Sc3TeO6 (R32) by ML-r2SCAN+U → modulus of rigidity 58 GPa
non-crystalline Sb17Se35Te48 by ML-r2SCAN+rVV10 (remark: a learned potential made the glass) → per-atom formation energy 0.01 eV per atom
Al2GeSe (I-42d), F dopant on a Se site, in the growth that favours it most by ML-r2SCAN+rVV10 with HSE06 band edges (remark: further charges may be stable) → formation energy with the Fermi level at midgap 2.18 eV
La5Y2Sc (100) (Pbam) by ML-GGA-PBEsol → E_surf 0.88 J m⁻²
Cs8Sr3CaMg4Sb8 (Cc) by ML-r2SCAN+rVV10 → conduction-band effective mass 0.38 m0
amorphous Fe57B31Ga12 by ML-r²SCAN (remark: a learned potential made the glass; the modulus is about 15% above a fully relaxed glass's) → E-modulus 181 GPa
W(110)/SrO-terminated SrTiO3(001) (cubic perovskite structure) by ML-r2SCAN+rVV10 with HSE06 band edges → barrier height ΦBn 0.05 eV
Si0.34375Ge0.65625/Al0.5625Ga0.4375P heterostructure grown on GaAs(001) by ML-HSE06 + spin-orbit coupling (remark: this method failed a lab check) → VBO (Si0.34375Ge0.65625 relative to Al0.5625Ga0.4375P) 0.95 eV
DyZr6In5Cu2Pd9 (R-3m) by ML-r²SCAN → modulus of rigidity 39.4 GPa
TiCrC2 (P63/mmc) by ML-r2SCAN+rVV10 → B0 286 GPa
cubic CaS(100)/tetragonal MgF2(100), fit 2 by ML-r2SCAN+rVV10 (remark: this method failed a lab check) → separation work 0.44 J m⁻²
KNaCaMnBi2 (P-1) by ML-r2SCAN and r2SCAN+rVV10 → εs 14.0
MgZn3S4 (P-43m), Au on Mg's site by ML-r2SCAN with HSE06 band edges (remark: further charges may be stable) → acceptor level (-/0) above Ev 1.51 eV
Zr2VRh (P4/mmm) by ML-r²SCAN → ωp 2.90 eV
CsNaPaTe3 (Cmcm) by ML-r2SCAN+rVV10 → effective hole mass 26.4 m0
non-crystalline Ga19In9Te72 by ML-r2SCAN with HSE06's shift (remark: a learned potential made the glass; this method failed a lab check) → estimated optical band gap (Tauc) 0.73 eV
Hf2ZrSc2CuPt9 (C2/m) by ML-r²SCAN → ωp 3.83 eV
Be2SiON2 (310) (Cmc21) by ML-r²SCAN → E_surf 2.07 J m⁻²
ZrBr3 (P63/mcm) by ML-PBEsol + spin-orbit coupling → room-temperature resistivity 115 μΩ cm
GaN covered by Zr0.8Ga0.2O1.9 by ML-r2SCAN with hybrid band edges (remark: a learned potential made the glass; this method failed a lab check) → conduction band offset (CBO, Zr0.8Ga0.2O1.9 relative to GaN) 1.41 eV
ordered In0.5Al0.5Sb (I-42d), Ag dopant on an In site by ML-r2SCAN+rVV10 with HSE06 band edges (remark: further charges may be stable) → acceptor level (-/0) above Ev 0.07 eV
Tl6Ag6TeSeS16 (C2/m) by ML-HSE → estimated band-gap energy 0.37 eV
cubic GaP(110)/monoclinic SrGa4O7(110) by ML-r2SCAN+rVV10 (remark: this method failed a lab check) → separation work 1.35 J m⁻²
Ni3B/Ge(111) Schottky contact by ML-r2SCAN with HSE06 band edges (remark: this method failed a lab check) → barrier height ΦBn 0.62 eV
crystalline Ti3Zr on amorphous ZrO2 by ML-r²SCAN (remark: a learned potential made the glass; this method failed a lab check) → Φm,eff 3.56 eV
α-W, dilute Sn impurity by ML-r²SCAN → solution energy relative to the elemental solute 1.84 eV
U2AuC2 (105) (I4/mmm) by ML-r2SCAN+rVV10 → E_surf 1.79 J m⁻²
hexagonal Pm(0001)/cubic NaCl(100) by ML-r2SCAN+rVV10 (remark: this method failed a lab check) → separation work 0.46 J m⁻²
GaAs0.125Sb0.875/CdS0.125Se0.875 heterostructure grown on GaSb(001) by ML-HSE06 + spin-orbit coupling (remark: this method failed a lab check) → CBO (CdS0.125Se0.875 relative to GaAs0.125Sb0.875) -0.47 eV
BaMg2Pd (001) (Cmcm) by ML-r²SCAN → work function φ 3.08 eV
Si2S3O (110) (P2/c) by ML-r²SCAN → E_surf 0.15 J m⁻²
rhombohedral RbLaS2(0001)/tetragonal Li2CN2(101) by ML-r2SCAN+rVV10 (remark: this method failed a lab check) → separation work 0.20 J m⁻²